crystal & space group & functional & K_0 [GPa] \\
\hline
Ti2Cu2Ru & I4/mmm & ML-r2SCAN & 179 \\
GaZn23Ni34AlGe5 & Cmmm & ML-r2SCAN & 176 \\
CoGa2Sr5 & I4/mcm & ML-r2SCAN & 24.6 \\
Mg8Bi2Te5 & P3m1 & ML-r²SCAN+rVV10 & 36.8 \\
Al2Pd4ZrHf & P-6m2 & ML-r2SCAN & 161 \\
TiCrSbO6 & Cmm2 & ML-r²SCAN+U & 224 \\
ZrHo2S5 & Pnma & ML-r2SCAN & 93 \\
Ga6Al2SbP7 & P-42_1c & ML-r2SCAN & 82 \\
Sr4LiSbS3 & P6_3/mmc & ML-r²SCAN+rVV10 & 45.9 \\
Hg2Cs2 & P6_3/mmc & ML-r2SCAN & 8.8 \\
Ni2Al2Ta2ScMg & P4mm & ML-r2SCAN & 124 \\
AlGaMgGeN4 & I-4 & ML-r2SCAN & 184 \\
RbCu2GeSe4 & I-42m & ML-r²SCAN+rVV10 & 42.1 \\
ZrGe7 & Pmma & ML-r2SCAN & 79 \\
Ni3Co3Sc2P5 & I4/mmm & ML-r2SCAN & 184 \\
Sc3Te5Pt2W & Fd-3m & ML-r2SCAN & 81 \\